Rough figures, taken from calculations and perturbed at random

One Sn atom in place of a host Hf atom paired with C substituting for O at nearest-neighbour distance in monoclinic HfO2 was studied in approximate HSE06, where its binding energy for all-neutral constituents equals 1.17 eV. Within approximate HSE06, the 1NN complex of the Al_Mg substitutional defect with an interstitial H atom in MgO (space group Fm-3m) is found to have an equilibrium binding energy at the valence band's top of -0.03 eV. O at a site normally held by C and one B atom in place of a host C atom side by side in 4H-SiC (space group P63mc) was studied in approximate HSE06, where its E_B (neutral) equals 3.03 eV. F substituting for O paired with Sr substituting for La at nearest-neighbour distance in hexagonal La2O3 was studied in approximate HSE06, where its stabilization energy of the pair in F_O(+1) + Sr_La(-1) → F_O–Sr_La(0) equals 0.56 eV. Within approximate HSE06, W on Hf's site next to interstitial O in HfZrO4 (space group Pc) (an ordered alloy) is found to have a charge-neutral pair binding energy of 2.98 eV. The H interstitial as a nearest neighbour of one Ga atom in place of a host Sb atom in zinc-blende GaSb was studied in approximate HSE06 (remark: the host may rearrange around H_i(-1)), where its binding energy (positive if they attract) (Fermi level at the conduction band's bottom) equals 1.11 eV. Within approximate HSE06, interstitial H beside substitutional C on the N sublattice in hexagonal BN is found to have a binding energy at E_F = the valence band's top of 0.45 eV. One Y atom in place of a host Ge atom next to substitutional N on the O site in α-quartz GeO2 was studied in approximate HSE06 (remark: N_O–Y_Ge can rearrange into a lower defect; the host may rearrange around N_O–Y_Ge(+1); Y_Ge can rearrange into a lower defect), where its binding energy for N_O(+1) + Y_Ge(0) → N_O–Y_Ge(+1) equals 2.55 eV. Within approximate HSE06, the Be_Ga substitutional defect and substitutional S on the As site on neighbouring sites in zinc-blende GaAs is found to have a neutral-state association energy of 1.68 eV. A Hf atom occupying an Al site paired with Y on the Al site in α-Al2O3 was studied in approximate HSE06 (remark: some electrons of Hf_Al–Y_Al(-3) may be the host's own; some electrons of Hf_Al(-2) may be the host's own), where its binding energy with the Fermi level at the conduction band's bottom equals 1.2 eV. Within approximate HSE06, a vacant oxygen site beside a lithium atom occupying a beryllium site in bromellite (BeO) is found to have a binding energy (positive if they attract) (Li_Be(-1) + v_O(+1) → Li_Be–v_O(0)) of 1.21 eV. A nearest-neighbor pair of a Zn_Sn substitution and F substituting for O in tetragonal rutile SnO2 was studied in approximate HSE06, where its pair binding energy (F_O(+1) + Zn_Sn(0) → F_O–Zn_Sn(+1)) equals 0.76 eV. Within approximate HSE06, N on O's site next to a vacancy of Zn in wurtzite ZnO (space group P63mc) (remark: N_O–v_Zn can rearrange into a lower defect) is found to have a Fermi-level-dependent binding energy at mid-gap of 2.68 eV. The Sn_In-Sn_In complex in crystalline InGaZnO4, with Ga and Zn ordered in rows was studied in approximate HSE06, where its complex binding energy for total charge +2 equals -0.05 eV. Within approximate HSE06, the H_i defect immediately neighbouring the Y-on-Ti substitution in anatase TiO2 is found to have a binding energy in the neutral charge state of 3.37 eV. A vacancy of Cu next to interstitial H in cuprite (Cu2O) was studied in approximate HSE06, where its energy released by the reaction v_Cu(-1) + H_i(+1) → v_Cu–H_i(0) equals 2.68 eV. The Cd_Ga-Te_P pair in zinc-blende GaP (space group F-43m) was studied in approximate HSE06, where its reaction energy gain for Cd_Ga(-1) + Te_P(+1) → Cd_Ga–Te_P(0) equals 0.7 eV. Within approximate HSE06, a complex of a Sn_Ge substitution and interstitial F in diamond-cubic Ge is found to have a binding energy (positive if they attract) (between neutral defects) of -0.64 eV. Within approximate HSE06, beryllium at a carbon site next to germanium substituting for carbon in diamond is found to have a binding energy in the neutral charge state of 3.28 eV. Within approximate HSE06, the Si_N-Si_N complex in β-Si3N4 is found to have an association energy for Si_N(-1) + Si_N(+1) → Si_N–Si_N(0) of 4.03 eV. One Si atom in place of a host Y atom and Ca on the Y sublattice on neighbouring sites in cubic Y2O3 (space group Ia-3) was studied in approximate HSE06 (remark: the host may rearrange around Ca_Y–Si_Y(+2)), where its binding energy (positive if they attract) (Ca_Y(0) + Si_Y(+2) → Ca_Y–Si_Y(+2)) equals 0.97 eV. Within approximate HSE06, the S_Si substitutional defect next to one Ge atom in place of a host Si atom in diamond cubic Si (space group Fd-3m) is found to have a charge-conserving binding energy for Ge_Si(0) + S_Si(0) → Ge_Si–S_Si(0) of -0.17 eV. Within approximate HSE06, a missing Ga atom beside substitutional B on the Ga sublattice in wurtzite GaN (remark: B_Ga–v_Ga(+2) can rearrange into a lower defect; the host may rearrange around B_Ga–v_Ga(+2); B_Ga–v_Ga can rearrange into a lower defect) is found to have a pair binding energy (B_Ga(+1) + v_Ga(+1) → B_Ga–v_Ga(+2)) of 1 eV. One N atom in place of a host O atom in the first coordination shell of the H_i defect in cubic Sc2O3 (space group Ia-3) was studied in approximate HSE06, where its pair binding energy for a Fermi level at mid-gap equals 1.82 eV.